Machine-learning estimates, not calculations

Calculations on a P6_3/mmc Er(10-11)/P4/mmm TiAl(101) junction with ML-estimated r²SCAN+rVV10 yield a work of interfacial separation of 2.7 J/m².
Calculations on a Pm-3m NdCd(110)/P6_3/mmc Hf(0001) junction with ML-estimated r²SCAN+rVV10 yield a work of interfacial separation of 2.62 J/m².
With ML-estimated r²SCAN+rVV10, we obtain for P-31m Ta2N(0001) on P-421m BaTe3(101) (remark: this method failed a lab check: work of separation) a work of interfacial separation of 2.91 J/m².
With ML-estimated r²SCAN+rVV10, we obtain for a Cmcm ZrSi(010)/Ibam Na3AgO2(001) junction (remark: this method failed a lab check: work of separation) a work of interfacial separation of 0.55 J/m².